Machine-learning estimates, not calculations

B2 HoRh (111)/CsCl-type SmRh (110); ML-estimated r2SCAN+rVV10; interface separation energy 2.96 J/m2
tetragonal Zr3Si (100)/tetragonal ZnGeP2 (100); ML-estimated r2SCAN+rVV10 (remark: this method failed a lab check: work of separation); interface separation energy 3.4 J/m2
cubic NaCl (110)/half-Heusler NdPdBi (110); ML-estimated r2SCAN+rVV10; interface separation energy 0.56 J/m2
cubic K2SiF6 (110)/trigonal Si3N4 (10-10); ML-estimated r2SCAN+rVV10; interface separation energy 1.15 J/m2
orthorhombic ScAlO3 (100)/monoclinic MgWO4 (110); ML-estimated r2SCAN+rVV10; interface separation energy 1.58 J/m2
tetragonal V8N (110)/cubic RbAu (110); ML-estimated r2SCAN+rVV10 (remark: this method failed a lab check: work of separation); interface separation energy 1.65 J/m2
hexagonal Ti2AlC (0001)/cubic SrHg (100); ML-estimated r2SCAN+rVV10; interface separation energy 2.6 J/m2
Mg (0001)/Ta2O5 (110); ML-estimated r2SCAN+rVV10 (remark: this method failed a lab check: a work of adhesion's change between two substrates); work of interfacial separation per unit area 1.19 J/m2
rhombohedral LaCuO3 (11-20)/orthorhombic CaBr2 (110); ML-estimated r2SCAN+rVV10 (remark: this method failed a lab check: work of separation); interface separation energy 0.74 J/m2
R32 Ni3Se2(10-11) on I-42d CdGeAs2(100); ML-estimated r2SCAN+rVV10 (remark: this method failed a lab check: work of separation); interface separation energy 1.08 J/m2
I4/mmm In(110) on Fm-3m Fe3Al(100); ML-estimated r2SCAN+rVV10; interface separation energy 2.43 J/m2
Mg (0001)/Mo-ended Mo3Si (001); ML-estimated r2SCAN+rVV10 (remark: this method has passed no lab check, and failed one on pairs that react); work of interfacial separation per unit area 2.23 J/m2
orthorhombic MgTi2O5 (110)/rhombohedral AlF3 (01-12); ML-estimated r2SCAN+rVV10; interface separation energy 1.06 J/m2
I4/mmm TiH2(101) on P6/mmm YB2(10-11); ML-estimated r2SCAN+rVV10; interface separation energy 2.04 J/m2
rhombohedral Bi2Te3 (0001)/GaSe (0001) [P63/mmc]; ML-estimated r2SCAN+rVV10; interface separation energy 0.21 J/m2
trigonal AlPO4 (10-10)/rhombohedral ZnPtF6 (01-12); ML-estimated r2SCAN+rVV10; interface separation energy 1.06 J/m2